Estimated by a model fitted to DFT

ML-estimated HSE06 gives B at a site normally held by Si and the Pt-on-C substitution on neighbouring sites in 4H-SiC an equilibrium binding energy at the conduction band's bottom of 0.49 eV.

ML-estimated HSE06 gives migration of interstitial fluorine in Al2O3 (space group C2/m) (θ-phase, charge +1) an energy barrier for diffusion (excluding formation) of 1.9 eV.

estimated HSE06 predicts that substitutional cadmium on the hafnium sublattice next to an oxygen interstitial in baddeleyite-type HfO2 (remark: shallow levels aren't counted) has a location of ε(0/-1) above the valence band edge of 1.58 eV.

ML-HSE06 gives the 1NN complex of an extra Na atom between lattice sites with a vacant Si site in silicon (remark: shallow levels aren't counted) a position of the -1/-2 level above the VBM of 1 eV.